Estimates for ideal, clean interfaces

* trigonal IrGe4 (0001) on top of hexagonal K3Sb (0001): ML-predicted r2SCAN+rVV10 (remark: this method failed a lab check: work of separation) work of separation 1.18 J m⁻²